compound, space group, method, result
rhombohedral Te2S, R3m, ML-r2SCAN and r2SCAN+rVV10, ε∞ 20.2
hexagonal BaTi3Si13N22, P6_3/mmc, ML-HSE, ε∞ 5.05
CsLiLa2ZrS6, Cmcm, ML-r²SCAN, ε∞ 5.15
LiVO2, R32, "ML-HSE06, on the structure from r2SCAN", ε∞ 4.87
Fe3RhCl8O2, P3, ML-r2SCAN+U and HSE06, ε∞ 4.17
monoclinic SnNb2O6 (tin niobium oxide), Cc, ML-r2SCANh, ε∞ 5.62
Y2NiMnO6, P21/c, ML-r2SCAN+U and HSE06, ε∞ 5.31
monoclinic Ge3Al2As4, C2/c, ML-r2SCAN and r2SCAN+rVV10, ε∞ 11.5
monoclinic AuTiF6 (gold titanium fluoride), C2/m, ML-HSE, ε∞ 2.82
monoclinic In2HgS2O2, C2/m, ML-HSE, ε∞ 5.61
monoclinic Ba11V3Hg3O12F19, P2_1, ML-HSE, ε∞ 2.89
triclinic Cs7Pb3IBr12, P-1, ML-r2SCAN and r2SCAN+rVV10, ε∞ 3.26
Y6ZnSn2S14, P3, ML-HSE, ε∞ 6.46
triclinic NaIn2AgPN7, P-1, ML-r²SCAN, ion-clamped dielectric constant (r²SCAN) 5.15
tetragonal AlC2P, I-42d, ML-r²SCAN, ion-clamped dielectric constant (r²SCAN) 6.77
monoclinic AgYS2 (silver yttrium sulfide), C2/c, ML-r²SCAN, ion-clamped dielectric constant (r²SCAN) 6.73
orthorhombic Zn3InGa2F15 (zinc indium gallium fluoride), C222_1, ML-HSE, ε∞ 2.24
Mn3ZnCoO8, Cm, ML-r2SCAN+U and HSE06, ε∞ 5.63
monoclinic K2CoMnF6 (potassium cobalt manganese fluoride), P2_1/c, "ML-HSE06, on the structure from r2SCAN+U", ε∞ 2.20
CaSn(BO3)2, R-3, ML-r²SCAN, ion-clamped dielectric constant (r²SCAN) 3.10
rhombohedral ZnAl2S4 (zinc aluminum sulfide), R3, ML-HSE, ε∞ 4.51
tetragonal Mn2Fe3Co6F24 (manganese iron cobalt fluoride), P4_2/mnm, ML-r2SCAN+U and HSE06, ε∞ 2.33
monoclinic Ba4Y3Mg2O6F9, Cm, ML-r²SCAN, ε∞ 3.04
orthorhombic ZnI2 (zinc iodide), Ibam, ML-HSE, ε∞ 4.01
monoclinic SnIrI5 (tin iridium iodide), P2_1, ML-r²SCAN, ion-clamped dielectric constant (r²SCAN) 5.76
monoclinic ZrZn3Sn6O17 (zirconium zinc tin oxide), P2_1, ML-r²SCAN, ε∞ 4.23
Ba6Ag3P2AuO10, P4/mmm, ML-r²SCAN, ε∞ 4.87
orthorhombic YGaS3 (yttrium gallium sulfide), Ama2, ML-r2SCAN and r2SCAN+rVV10, ε∞ 4.96
KInSnCl6, P312, ML-HSE, ε∞ 2.99
orthorhombic Co3Sb(PO4)4, Pmna, ML-HSE, ε∞ 3.30
NdY3O6, C2, ML-r²SCAN, ε∞ 3.81
monoclinic Bi2ZnCrO6 (bismuth zinc chromium oxide), Cm, ML-HSE, ε∞ 5.67